Estimates, from a fitted model

For each compound: ML-estimated average volume per atom [Å³]; ML-estimated formation enthalpy [eV/atom]; ML-estimated isotropic shear modulus [gigapascals]; ML-estimated elastic modulus [gigapascals]; ML-estimated thermal conductivity [W/(m K)]
K0.5Cs0.5AlCl4: 30.5 -2.10 5.5 13.7 0.65
Sr2CaSe3: 28.8 -2.33 31 75 4.87
P2O2(SeO4): 13.48 -1.84 20 48.6 3.50
Yb2ZnO4 (Fd-3m, no. 227): 12.98 -3.15 61 166 4.51
Er26In9Ir8: 24.7 -0.72 36 97 4.29
Gd3CoO: 20.9 -1.31 37 95 2.14
Ce5Se3Br: 27.6 -1.86 30 76 2.47
Ca6La3Ta3Pd2O22: 13.18 -3.05 70 179 1.60
InRuTeO6: 11.95 -1.38 64 172 6.2
Tl3PtCl5: 28.3 -0.94 8 20.9 0.461
Na3InTe3: 32.7 -0.84 7.6 20.1 0.78
Na2Cu3H8S4O16: 10.36 -1.30 19 48.7 1.67
Ba2Nd2H2CO7: 14.30 -2.72 33 83 1.17
YbCo3: 14.24 -0.15 41 113 16.9
Cs2As3V3O13: 16.30 -2.06 23 57 1.54
Cs2InCl6: 30.8 -1.79 5.5 13.8 0.77
Rb3ErSc2O6: 15.53 -3.03 57 146 2.40
Yb4As3O9: 14.27 -2.73 47 126 3.12
BaSc2S4 (Pnma, no. 62): 22.8 -2.31 38 94 2.01
Cu4Re2NiO12: 12.90 -1.25 32 85 2.02
Gd8Pb3O8: 20.0 -2.83 35 89 5.6
Ca3Br2O8 (Pbca, no. 61): 14.88 -1.63 26 67 1.79
Ba6N6OTe2: 24.7 -1.11 21 53 1.24
Cd2CaTeO6: 12.94 -1.83 55 145 3.01
Sr2Bi2S3O2: 22.8 -1.65 24 61 1.14
La2MgSO7: 12.81 -3.10 51 128 2.43
CdH10S2N4Te8: 18.50 -0.12 9 23.8 1.00
MoAsONCl6: 24.7 -0.79 5.8 15.0 0.92
Zn3Mn2SrTe3O12 (P21/c, no. 14): 14.99 -1.77 26 67 1.23
MoNi2: 12.23 -0.08 100 272 40.9
H19B6BrO4: 9.55 -0.52 7.4 18.0 2.37
Si3H14Hf1.2Pt4.8N2O6: 11.20 -1.01 20 52 1.57